Estimated by a model fitted to DFT

Q: What does surrogate r²SCAN+rVV10 give for the tetragonal CaO$_2$ (001)/spinel MgSc$_2$S$_4$ (100) interface?
A: The work per unit area to separate the interface into two free surfaces is 0.48 J/m^2.

Task: estimate the surrogate r²SCAN+rVV10 result for the cubic TmMg (100)/bcc Cr (100) interface.
Answer: work per unit area to separate the interface into two free surfaces 2.45 J/m^2